Output of a DFT surrogate for real and hypothetical materials:

According to ML-DFT (r2SCAN), Cu with Mg in solid solution (600 K) has a free energy of grain boundary segregation of -0.5 eV.
According to ML-DFT (r2SCAN), Cs4CaZn3F12 (space group No. 166) has an average electron effective mass of 0.5 mₑ.
According to ML-r²SCAN+rVV10, ML SnS on a NbSe2 electrode has an energy per unit area to separate the interface into unrelaxed slabs of 0.4 J m-2.
At the ML-DFT (r2SCAN) level, HoAl2FeGe3 (space group No. 7) shows a direction-averaged coefficient of linear thermal expansion (CLTE) at 300 K of 12 ×10⁻⁶ K⁻¹.
According to ML-DFT (r2SCAN), the (0001) surface of Ag2Sc2ZrS6 (space group P-31m) has a surface formation energy of 0.4 J m-2.
According to ML-DFT (r2SCAN), Ca5Au2 on InGaAs2(110) has an interfacial energy per unit area (γ_int) of -1.3 J m-2.
At the ML-DFT (r2SCAN) level, Nb4InC2Se (space group No. 187) shows a formation energy from the elements of -0.6 eV/atom.
At the ML-DFT (r2SCAN) level, the (21-30) facet of Hf2SiC (space group No. 194) shows an E_vac − E_F of 3.4 eV.
At the ML-hybrid DFT (HSE06) level, Y vacancy in Y3ScO6 (space group Cmc21) (remark: further charges may be stable) shows a (0/-) CTL above the VBM of 1.3 eV.
At the ML-DFT (r2SCAN) level, YZnSn (space group No. 194) shows a bulk modulus K of 72 GPa.
At the ML-r²SCAN+rVV10 with HSE06 band edges level, Cmc21 WP2(111) on P42/nmc HfO2(001) (remark: this method failed a lab check) shows an E_c − E_F at the interface of 1.9 eV.
According to ML-DFT (r2SCAN), the (10-14) surface of Ca2LaMg9 (space group R-3m) has an E_vac − E_F of 3.3 eV.